{"formula": "Na3NpCe2Te6", "sg": "C2/m", "xc": "ML-r2SCAN+rVV10", "m_h [m0]": 12.0}
{"formula": "BaSbAsSe4", "sg": "P2_1/m", "xc": "ML-r2SCAN+rVV10", "m_h [m0]": 0.94}
{"formula": "FrAgCS3", "sg": "C2/m", "xc": "ML-r2SCAN+rVV10", "m_h [m0]": 1.58}
{"formula": "GaV2SbO8", "sg": "Pnma", "xc": "ML-r²SCAN", "m_h [m0]": 5.0}
{"formula": "C7H7Ag2BrN8S", "sg": "P-1", "xc": "ML-r2SCAN+rVV10", "m_h [m0]": 7.0}
{"formula": "Sr2Ir(SH)8", "sg": "P2_1/c", "xc": "ML-r²SCAN", "m_h [m0]": 6.5}
{"formula": "Zn8In3Ga5O20", "sg": "R3m", "xc": "ML-r²SCAN", "m_h [m0]": 3.7}
{"formula": "Ba2CaN2", "sg": "P1", "xc": "ML-r²SCAN", "m_h [m0]": 1.85}
{"formula": "KNaZnH4", "sg": "P2_1/m", "xc": "ML-r²SCAN", "m_h [m0]": 1.93}
{"formula": "MgI5", "sg": "Pbcm", "xc": "ML-r2SCAN+U+rVV10", "m_h [m0]": 1.57}
{"formula": "Rb4Li2InGaSb4", "sg": "Cm", "xc": "ML-r2SCAN+rVV10", "m_h [m0]": 0.59}
{"formula": "GaNbWS5", "sg": "P1", "xc": "ML-r2SCAN+rVV10", "m_h [m0]": 1.06}
{"formula": "BaWON2", "sg": "Pmc21", "xc": "ML-r²SCAN", "m_h [m0]": 1.23}
{"formula": "C6H4Ag2N4", "sg": "P21/c", "xc": "ML-r2SCAN+rVV10", "m_h [m0]": 2.74}
{"formula": "CsAlCr3FeO11", "sg": "P-1", "xc": "ML-r2SCAN+U", "m_h [m0]": 11.8}
{"formula": "Ni16MnSn15O48", "sg": "P21", "xc": "ML-r2SCAN+U", "m_h [m0]": 7.7}